Machine-learning estimates (not calculations).

Compound	Symmetry	Functional	Remark	Result
In$_{0.6875}$Al$_{0.3125}$As$_{0.875}$P$_{0.125}$/GaAsP (P fraction 0.625) heterostructure, pseudomorphic on GaP(001)	-	ML-HSE06 with spin–orbit coupling	this method failed a lab check	E$_c$(GaAs$_{0.375}$P$_{0.625}$) - E$_c$(In$_{0.6875}$Al$_{0.3125}$As$_{0.875}$P$_{0.125}$) 0.55 eV
amorphous Ni74Bi26 oxide	-	ML-r2SCAN with HSE06's shift	a learned potential made the glass; this method failed a lab check	estimated Tauc gap 3.25 eV
monolayer WSi2N4 on TiN(110)	-	ML-r2SCAN+rVV10	-	ideal work of separation (unrelaxed) 0.68 J/m²
Y$_4$Pt$_4$Gd$_3$	No. 71	ML-r2SCAN	-	estimated band gap 0.00 eV